Learned estimates of DFT results for materials that may not exist (not calculations).

We ran ML-r2SCAN meta-GGA on the (0001) surface plane of ditantalum carbide (Ta2C) (space group R-3m, #166) and found that its work function is 4.95 eV.